In place of calculations or measurements, all entries below give a machine-learned model's estimate of what the named method would yield. Some random noise has been added.

Going by ML-HSE06, the E_b (isolated defects minus complex) for neutral defects for a pair made of indium substituting for zinc and boron substituting for zinc in zinc-blende ZnS should be 0.6 eV.
In this work, the association energy (positive means attraction) for neutral defects for a Nb–H defect pair (Nb_Ga–H_Sb) in gallium(III) antimonide at the ML-HSE06 level is 1.7 eV.
With the ML-HSE06 functional, the E_b for neutral defects (isolated defects minus complex) for a defect pair of a P vacancy defect and interstitial Ti in zinc-blende InP (F-43m) works out to 1.9 eV.
With the ML-HSE06 functional, the binding energy of the complex (positive = bound) for neutral defects for the La–As complex (La_Al–As_N) in 2H-aluminum nitride works out to -0.5 eV.
Result for a substitutional S impurity at the Se site neighboring interstitial C (S_Se–Cᵢ) in ZnSe, ML-HSE06 level, binding energy (positive if they attract) (between neutral defects): about 0.70 eV.
[ML-HSE06] The binding energy (positive if they attract) (between neutral defects) for an aluminum-for-lanthanum substitution adjacent to cobalt in an interstitial position (Al_La–Co_i) in hexagonal lanthanum oxide is 1.7 eV.
For reference, the ML-HSE06 Eb (neutral defects, energy cost of separating the pair) for the P_Cd–Alᵢ pair in zinc-blende CdTe is 2.8 eV.
In the ML-HSE06 description of a complex of a Ni dopant on an In site and a Sb dopant on an O site (NiIn–SbO) in bixbyite In2O3, the binding energy (positive if they attract) (between neutral defects) is 1.7 eV.
The predicted binding energy E$_b$ (> 0 is attractive) for neutral pair from neutral constituents for Si on Ga's site next to interstitial Ta in CuAu-I ordered InGaAs2 (P-4m2, an ordered alloy), using ML-HSE06, is about 0.4 eV.
